All results below come from a machine-learned surrogate that estimates what the named method would give; none is a calculation or measurement. Some random noise has been added.

The entry for the interface between Ag(001) and rock salt-type TiN(110) containing Zr at a coverage of 0.56 ML (remark: this method has passed no lab check, and failed one on pairs that react) records the ML-predicted r2SCAN+rVV10 film-substrate work of separation (including relaxation, with the impurity remaining on the surface where it is more stable) as about 2.77 J/m2.
Note on the Nb(110)/ZrO2(101) (tetragonal zirconia structure) stack with Mn impurities at 1.0e15 cm⁻² between the layers (remark: this method failed a lab check: a work of adhesion's change between two substrates): relaxed film-substrate work of separation with ML-predicted r2SCAN+rVV10 is about 2.3 J/m².
ML-predicted r2SCAN+rVV10 puts the relaxed work of separation (impurity left on the energetically preferred surface) for the Ir(111)/Ru-ended caesium chloride-type RuSi(111) stack with 1.1e15 B atoms per square centimetre between the layers (remark: this method has passed no lab check, and failed one on pairs that react) at about 4.6 J/m².
In the case of the interface between Rh(001) and spinel-type ZnGa2O4(001) containing F impurities at 2.9e14 cm⁻² (remark: not checked against measurements), the relaxed separation work from ML-predicted r2SCAN is about 0.5 J/m2.
Q: What is the ML-predicted r2SCAN+rVV10 separation energy per unit area (after relaxation, impurity kept on the side that minimizes the energy) for the Ru(0001)-on-MgO(001) (rock salt structure) interface carrying 0.13 ML of N (remark: this method failed a lab check: a work of adhesion's change between two substrates)? A: 0.8 J/m2.
